At the ML-r²SCAN level, PaSc$_{2}$Li$_{3}$S$_{6}$ (space group No. 12) shows a heat of formation with spin-orbit effects included of -1.89 eV per atom.
According to ML-r²SCAN+U, Ni$_{3}$Sc$_{4}$MgAs$_{2}$O$_{14}$ (space group No. 1) has a heat of formation with spin-orbit effects included of -2.47 eV per atom.